Calculated results with some random noise added

With approximate HSE06, we obtain for interstitial H next to interstitial H in alpha-Al2O3 (R-3c) an Eb (energy cost of separating the pair) for neutral defects of 4.06 eV.